ML-r²SCAN+rVV10 with HSE06 band edges gives rhombohedral RbTbSe2(10-14) grown on cubic GaAs(100), lattice match 2 (remark: 4f levels left out) a conduction offset (film less substrate) of 0.05 eV.